Estimated by a model fitted to DFT

When interstitial iron diffusion in tetragonal SnO (2+ charge state) is calculated with surrogate r²SCAN, the migration barrier is 0.67 eV.
When As migration by the interstitial mechanism in Sc2O3 [Ia-3] (bixbyite, charge -1) is calculated with ML-predicted HSE06, the migration barrier is 1.15 eV.